These calculated values have been blurred a little, so none is exact.

The approximate HSE06 result for the E<sub>b</sub> for neutral pair from neutral constituents (isolated defects minus complex) of the complex formed by interstitial hydrogen and antimony-site tellurium in GaSb (remark: the host may rearrange around Te_Sb–H_i(0)) is 1.51 eV.
We report the approximate HSE06 E<sub>b</sub> for C<sub>O</sub>[2+] + Na<sub>i</sub>[+] ⇌ (C<sub>O</sub>–Na<sub>i</sub>)[3+] (isolated defects minus complex) for the complex formed by interstitial sodium and oxygen-site carbon in quartz (SiO<sub>2</sub>) (P3<sub>2</sub>21) (remark: C_O–Na_i(+3) may not be converged; the host may rearrange around C_O–Na_i(+3)) as -1.9 eV.
Going by approximate HSE06 + SOC, the ΔE<sub>v</sub> (first layer relative to the second layer) for InP/In0.125Al0.875As on InP(110) should be about -0.16 eV.
The E<sub>c</sub> − ε(+/0) obtained with approximate HSE06 for the complex formed by interstitial fluorine and gallium-site carbon in GaN (remark: C_Ga–F_i can rearrange into a lower defect) is about 1.73 eV.
Estimated minimum energy found with respect to the nearest pair for charge +1 and defect–defect distance 3.96 Å for the complex formed by an oxygen vacancy defect and oxygen-site nitrogen in α-Al<sub>2</sub>O<sub>3</sub> (R-3c) (approximate r2SCAN): about 0.75 eV.
According to approximate HSE06 + SOC, the ΔE<sub>v</sub> (first layer relative to the second layer) for Al0.625Ga0.375Sb/Al0.9375Ga0.0625Sb on GaSb(001) equals about 0.0 eV.
The approximate PBE0 value of the ε(2+/+) − E<sub>v</sub> for S on N's site next to Ti on Al's site in wurtzite AlN (P63mc) is about 3.1 eV.
The E<sub>m</sub> (3D, upper bound) obtained with approximate r2SCAN for W migration by the interstitial mechanism in SnO (P4/nmm, tetragonal, charge +2, unpaired electrons: 2) (remark: The search reached its limit of time before it had tried every likely hop, so a lower path is likelier than usual; r2SCAN's barrier changed by +0.36 eV from the smaller supercell to the larger, so it may not be converged in the cell's size; If the spin changes on the way, to 0 unpaired electrons, the barrier in r2SCAN could be as low as 2.15 eV; If the spin changes on the way, to 0 unpaired electrons, the barrier in HSE06 could be as low as 2.08 eV) is about 2.70 eV.
This section concerns Vac<sub>Ti</sub>-mediated Ag<sub>Ti</sub> diffusion in TiSi<sub>2</sub> (Fddd, C54), whose [0 1 1] migration barrier in approximate r2SCAN is about 4.78 eV.
In this work, the grain boundary segregation free energy for Ru with Mg in solid solution (550 K) at the approximate r2SCAN level is about -0.80 eV.
The predicted E<sub>b</sub> for Fermi energy at the conduction band edge (isolated defects minus complex) for the complex formed by phosphorus-site tellurium and phosphorus-site nitrogen in GaP (remark: the host may rearrange around N_P–Te_P(-1)), using approximate HSE06, is about 0.4 eV.
Estimated E<sub>b</sub> for neutral pair from neutral constituents (isolated defects minus complex) for the complex formed by carbon on a lattice site and bismuth on a lattice site in Ge (approximate HSE06): 0.32 eV.
The table lists the approximate r²SCAN+rVV10 with HSE06 band edges ΔE<sub>v</sub> (bottom layer relative to the top layer) for a bilayer with WSSe on top of MoTe<sub>2</sub> (remark: this method failed a lab check: barrier for holes) as about -0.06 eV.
We report the approximate HSE06 E<sub>b</sub> for neutral pair from neutral constituents (isolated defects minus complex) for Si on Ga's site next to Zn on Ga's site in InGaZnO4 (P2/m, an ordered alloy) as 2.73 eV.
In the approximate r2SCAN description of Rh with Tl in solid solution (500 K), the grain boundary segregation free energy is about -0.8 eV.
For the segregation energy relative to the bulk of C for Si in the film (site 1, with 6 Ti and 2 Si as neighbours) at a contact of amorphous Ti0.50Si0.50 on Si, sample 11, approximate r²SCAN (Ansatz, unrelaxed) yields about 0.01 eV.
In this work, the E<sub>seg</sub> (relative to bulk Si<sub>0.5</sub>Ge<sub>0.5</sub>) for the Si<sub>0.5</sub>Ge<sub>0.5</sub>/Si(111) interface containing O interstitials (1.95·10¹⁴ at./cm²) (remark: the alloy is an ordered stand-in) at the approximate r2SCAN level is about 0.0 eV.
In this work, the upper limit of the migration energy within the (0 1 0) plane for P migration by the interstitial mechanism in HfO2 (Pca21, polar orthorhombic, charge +5) at the approximate r2SCAN level is 2.15 eV.
